{"compound": "monoclinic niobium diarsenide (001) deposited on c-BN (111)B", "method": "ML-r²SCAN+rVV10 with HSE06 band edges", "remark": "this method failed a lab check", "barrier height ΦBn [eV]": 3.6}
{"compound": "Fm-3m PtIn2(111) on Cmc21 Si2N2O(110)", "method": "ML-r²SCAN+rVV10 with HSE06 band edges", "remark": "this method failed a lab check", "barrier height ΦBn [eV]": 4.3}
{"compound": "bcc niobium (110) deposited on cuprite cuprous oxide (110)", "method": "ML-r²SCAN+rVV10 with HSE06 band edges", "remark": "this method failed a lab check", "barrier height ΦBn [eV]": 0.7}
{"compound": "tetragonal molybdenum dioxide (100) deposited on orthorhombic InGaN2 (010) [wurtzite (10-10)]", "method": "ML-r²SCAN+rVV10 with HSE06 band edges", "remark": "this method failed a lab check", "barrier height ΦBn [eV]": 0.2}